Estimated by a model fitted to DFT

ThNi2 (0001) on Mo2C (010) | surrogate r2SCAN+rVV10 | work of separation (WoS) 4.7 J m-2
Ti (0001) on MoC (11-20) | surrogate r2SCAN+rVV10 | work of separation (WoS) 6.1 J m-2
SrPd2 (100) on Bi2GeO5 (100) | surrogate r2SCAN+rVV10 (remark: this method failed a lab check: work of separation) | work of separation (WoS) 1.7 J m-2
FeRh (110) on TaSe3 (001) | surrogate r2SCAN+rVV10 | work of separation (WoS) 1.9 J m-2